Predictions of a model fitted to DFT for real and hypothetical materials:

Within ML-r2SCAN+rVV10, non-crystalline Ge–As–Te–Se (15 at.% Ge, 41 at.% As, 5 at.% Te and 39 at.% Se) (remark: a learned potential made the glass) is found to have a mass per unit volume of 4.5 g/cm³.
Within ML-r2SCAN with HSE06 band edges, the V_C defect in C₂LiSi [No. 119] (in the growth that favours it most) (remark: further charges may be stable) is found to have an E_form (EF at midgap) of 1.6 eV.
Ag₂F₈LuNa [No. 97] was studied in ML-r2SCAN, where its modulus of rigidity equals 28 GPa.
a NiP₂Ra₃(101̄0) slab [No. 189] was studied in ML-r2SCAN+rVV10, where its surface energy equals 0.5 J/m^2.